Rough figures, taken from calculations and perturbed at random

We ran approximate HSE06 on a nearest-neighbor pair of interstitial F and a C_O substitution in monoclinic HfO2 in P21/c (remark: C_O–F_i can rearrange into a lower defect; F_i can rearrange into a lower defect) and found that its binding energy (positive if they attract) (Fermi level at the conduction band's bottom) is -0.33 eV.